Machine-learning estimates, not calculations

When cubic V3Sn (110) on a tetragonal Zr3GeO8 (001) substrate is calculated with estimated r2SCAN+rVV10 (remark: this method failed a lab check: work of separation), the work of separation W_sep is 2.88 J/m2.
When Fm-3m ScSb(100) on Im-3m Ta(110) is calculated with estimated r2SCAN+rVV10, the work of separation W_sep is 2.63 J/m2.
When P4/mbm YB4(110) on I-42d CuGaS2(110) is calculated with estimated r2SCAN+rVV10 (remark: this method failed a lab check: work of separation), the work of separation W_sep is 1.7 J/m2.
When hexagonal Ni3N (0001) on a tetragonal PrSF (001) substrate is calculated with estimated r2SCAN+rVV10 (remark: this method failed a lab check: work of separation), the work of separation W_sep is 2.03 J/m2.
When cubic LaAlO3 (100) on an orthorhombic Bi2GeO5 (100) substrate is calculated with estimated r2SCAN+rVV10, the work of separation W_sep is 2.23 J/m2.
We ran estimated r2SCAN+rVV10 on I41md TaP(101) on R-3m RbTmS2(0001) (remark: this method failed a lab check: work of separation) and found that its work of separation W_sep is 0.45 J/m2.
When tetragonal YSi2 (103) on a L12 NbRh3 (110) substrate is calculated with estimated r2SCAN+rVV10, the work of separation W_sep is 4.48 J/m2.
When orthorhombic V3B4 (110) on an α-Ti2Se (010) substrate is calculated with estimated r2SCAN+rVV10, the work of separation W_sep is 3.46 J/m2.
When cubic Li2S (111) on a monoclinic LaNbO4 (22-1) substrate is calculated with estimated r2SCAN+rVV10, the work of separation W_sep is 0.82 J/m2.
When P4/mbm Hf3Ge2(110) on Pm-3m YZn(110) is calculated with estimated r2SCAN+rVV10, the work of separation W_sep is 3.38 J/m2.
When hexagonal SrAgP (10-10) on a rhombohedral KHoS2 (10-14) substrate is calculated with estimated r2SCAN+rVV10, the work of separation W_sep is 0.76 J/m2.
We ran estimated r2SCAN+rVV10 on cubic HfW2 (100) on a CsCl-type NdCd (100) substrate and found that its work of separation W_sep is 3.9 J/m2.
We ran estimated r2SCAN+rVV10 on Fm-3m TbAs(100) on Pm-3m CuAu3(110) and found that its work of separation W_sep is 1.75 J/m2.
We ran estimated r2SCAN+rVV10 on R-3m CaCN2(01-12) on R-3m CuGaO2(01-12) and found that its work of separation W_sep is 0.76 J/m2.
When fcc Cu (100) on a monoclinic Ta2Se3 (10-1) substrate is calculated with estimated r2SCAN+rVV10, the work of separation W_sep is 1.23 J/m2.
When orthorhombic Pd3S (001) on a cubic LaAlO3 (110) substrate is calculated with estimated r2SCAN+rVV10 (remark: this method failed a lab check: work of separation), the work of separation W_sep is 1.23 J/m2.
When AuCu3-type TmIn3 (110) on an orthorhombic ScGe (010) substrate is calculated with estimated r2SCAN+rVV10, the work of separation W_sep is 1.61 J/m2.
When Fd-3m LiGa(111) on P-3c1 Mg4Nb2O9(0001) is calculated with estimated r2SCAN+rVV10 (remark: this method failed a lab check: work of separation), the work of separation W_sep is 1.42 J/m2.
We ran estimated r2SCAN+rVV10 on tetragonal GeO2 (101) on a cubic C (111) substrate and found that its work of separation W_sep is 4.94 J/m2.
When tetragonal NbAs (101) on a hexagonal NiAs (10-11) substrate is calculated with estimated r2SCAN+rVV10, the work of separation W_sep is 3.01 J/m2.
We ran estimated r2SCAN+rVV10 on cubic YNiBi (100) on a cubic CdSe (110) substrate and found that its work of separation W_sep is 1.1 J/m2.
We ran estimated r2SCAN+rVV10 on cubic PbS (110) on a cubic AgBr (110) substrate and found that its work of separation W_sep is 0.93 J/m2.
We ran estimated r2SCAN+rVV10 on F-43m SiC(110) on I213 Hg3S2Cl2(100) and found that its work of separation W_sep is 1.74 J/m2.
When C49 ZrSi2 (010) on a cubic Cs2PbCl6 (100) substrate is calculated with estimated r2SCAN+rVV10 (remark: this method failed a lab check: work of separation), the work of separation W_sep is 0.63 J/m2.